Estimates for ideal, clean interfaces

P4/nmm BaZrN2(001) on P-4m2 InGaP2(001) [zincblende (100)] | ML-r²SCAN+rVV10 | work of separation 1.37 J m-2
SnO(001) on BiCuS2(001) | ML-r²SCAN+rVV10 | work of separation 0.31 J m-2
Fd-3m Si(111) on Pnma Ca3SiO(110) | ML-r²SCAN+rVV10 | work of separation 2.06 J m-2
Sb2TeSe2(0001) on Bi2Se3(0001) | ML-r²SCAN+rVV10 | work of separation 0.32 J m-2
TaS2(0001) on LiPd(0001) | ML-r²SCAN+rVV10 | work of separation 2.81 J m-2
YB6(111) on Ca2Al2O5(010) | ML-r²SCAN+rVV10 (remark: this method failed a lab check: work of separation) | work of separation 1.45 J m-2
NdMg2(110) on NiCl2(0001) | ML-r²SCAN+rVV10 (remark: this method failed a lab check: work of separation) | work of separation 0.86 J m-2
TiAl(001) on Rh2P(100) | ML-r²SCAN+rVV10 | work of separation 6.78 J m-2